1. LiCr5O8 (C2/m): ML-r2SCAN+U mean electron effective mass 4.4 m_e
2. YIn2GaP4 (Pmn21, #31): ML-DFT (r2SCAN) mean electron effective mass 0.34 m_e